compound, theory, remark, modulus of elasticity [GPa]
a-Si23.7Zr6Al3.2Mg2.5O60N4.5, ML-r2SCAN+rVV10, a learned potential made the glass, 87
a-Si19.4Al9.5P5.1O65.9, ML-r2SCAN+rVV10, a learned potential made the glass, 70
"amorphous cobalt-tantalum-boron alloy (82 at.% Co, 13 at.% Ta and 5 at.% B)", ML-r2SCAN, a learned potential made the glass; the modulus is about 15% above a fully relaxed glass's, 166
amorphous selenium-sulfur (62 at.% Se and 38 at.% S), ML-r2SCAN+rVV10, a learned potential made the glass, 10.6